# Estimates from a network trained on simulations for materials that may not exist (not first-principles results)

1. hexagonal Tl₃Pu₂ZrS₆ (space group P6̄m2): ML-r2SCAN+rVV10 interband ε2 (0.5 eV) 6.2
2. orthorhombic BaLuCuTe₂Se (space group Cmcm): ML-r2SCAN+rVV10 shifted to the HSE06 gap refractive index at long wavelengths 2.78
3. orthorhombic CaYAgSe₃ (space group Cmcm): ML-r2SCAN+rVV10 and r2SCAN electron polaron binding 48 meV
4. tetragonal C₄Ni (space group I4/m): ML-r2SCAN magnetisation 0.008 T
5. orthorhombic CrSc₄ (space group Cmmm): ML-revTPSS largest atomic moment 2.53 μB
6. amorphous Sn66In34 oxide: ML-r2SCAN with HSE06's shift (remark: a learned potential made the glass; this method failed a lab check) refractive index at 633 nm 2.100
7. monoclinic Ca₃La₄ScZn₆ (space group C2/m): ML-r2SCAN wavelength (dip in reflectance) 633 nm
8. tetragonal MoO₂(101)/trirutile ZnSb₂O₆(101) Schottky contact: ML-r2SCAN+rVV10 with HSE06 band edges (remark: this method failed a lab check) hole barrier 3.08 eV
9. tetragonal Li₃Si₂BPd₆ (space group P4/mmm): ML-r2SCAN Young's modulus 124 GPa
10. monoclinic CsGdMo₂S₈ (space group P2/c): ML-r2SCAN and HSE06 highest polar longitudinal frequency 499 cm-1
11. Ca2RhIrO6 (space group C2/m): ML-r2SCAN absorption of a small sphere in water (700 to 1350 nm) 6.82 μm²/μm³
12. monoclinic CaAlVO₅ (space group C2/c): ML-r2SCAN+SOC conduction spin splitting 0.0 meV
13. Y3Cu8Hg4Te4Se8 (space group P4/mbm): ML-r2SCAN bulk over shear modulus 2.83
14. trigonal Ba₆Sr₃Mg₃Ti₅Ru (space group P3m1): ML-r2SCAN log moment slope with log volume 0.64
15. monoclinic Ti₃Al₂Ga₂Pd (space group Cm): ML-r2SCAN universal anisotropy index 0.89
16. tetragonal U₂Ru₂Sn (space group P4/mbm): ML-r2SCAN mean field temperature 271 K